At the ML-r²SCAN level, Rb2Pb(IO3)6 [R-3] shows a hole density of states mass of 9.9 m_e.

According to ML-r2SCAN+rVV10, I14H18Cl2N2Pd [P-1] has a hole density of states mass of 2.61 m_e.